# Approximate values from a learned model for known or invented materials

Within ML-r2SCAN+U, Sr3LaV2O8 (Amm2) is found to have a hole effective mass mh* of 2.63 m_0.

Within ML-r2SCAN+U, Cu2GeO4 (C2) is found to have a hole effective mass mh* of 5.0 m_0.

SrAgMgF6 (P42nm, no. 102) was studied in ML-r²SCAN, where its hole effective mass mh* equals 12.8 m_0.

NiVP4O12 (P-1, no. 2) was studied in ML-r2SCAN+U, where its hole effective mass mh* equals 26.8 m_0.

Rb3Hg2F7 (I4/mmm, no. 139) was studied in ML-r²SCAN, where its hole effective mass mh* equals 1.45 m_0.

Within ML-r²SCAN, Hf2ZrW3O15 (C2/c) is found to have a hole effective mass mh* of 5.7 m_0.

Within ML-r2SCAN+rVV10, RbAlP2S7 (C2, no. 5) is found to have a hole effective mass mh* of 2.12 m_0.

C13H8Co2N2O5 (C2/c, no. 15) was studied in ML-r2SCAN+rVV10, where its hole effective mass mh* equals 14.9 m_0.